Estimates for ideal, clean interfaces

P6/mmm VB2(10-12) on P4/mbm RbAlF4(100) by ML-predicted r²SCAN+rVV10 (remark: this method failed a lab check: work of separation) → work per unit area to separate the interface into two free surfaces 1.05 J/m2
tetragonal NbPd3 (101) on cubic GaN (110) by ML-predicted r²SCAN+rVV10 (remark: this method failed a lab check: work of separation) → work per unit area to separate the interface into two free surfaces 4.09 J/m2
cubic NiMnSb (110) on trigonal CaMg2Bi2 (0001) by ML-predicted r²SCAN+rVV10 (remark: this method failed a lab check: work of separation) → work per unit area to separate the interface into two free surfaces 1.14 J/m2
cubic Pd13Te3 (111) on cubic LaNi2 (111) by ML-predicted r²SCAN+rVV10 → work per unit area to separate the interface into two free surfaces 3.19 J/m2